{"compound": "tetragonal WSi2(001) on top of rhombohedral BiFeO3(11-20)", "method": "ML-r2SCAN+rVV10", "interface dipole barrier [eV]": -0.08}
{"compound": "bcc Na(110) on top of tetragonal CsN3(112)", "method": "ML-r2SCAN+rVV10", "interface dipole barrier [eV]": 1.90}
{"compound": "antifluorite K2Te(111) on top of cubic GaN(110)", "method": "ML-r2SCAN+rVV10", "interface dipole barrier [eV]": -2.19}
{"compound": "F-43m BeTe(110) on I41/amd In2S3(001)", "method": "ML-r2SCAN+rVV10", "interface dipole barrier [eV]": 0.24}
{"compound": "monoclinic Pb2O3(10-1) on top of tetragonal BaZrN2(001)", "method": "ML-r2SCAN+rVV10", "interface dipole barrier [eV]": 2.57}
{"compound": "cubic Li2S(111) on top of monoclinic InTaO4(110)", "method": "ML-r2SCAN+rVV10", "interface dipole barrier [eV]": -1.21}
{"compound": "orthorhombic Cs2Se3(110) on top of zircon-type CaCrO4(110)", "method": "ML-r2SCAN+rVV10", "interface dipole barrier [eV]": -1.63}
{"compound": "rhombohedral CaCO3(10-14) on top of hexagonal SrCuAs(0001)", "method": "ML-r2SCAN+rVV10", "interface dipole barrier [eV]": 0.14}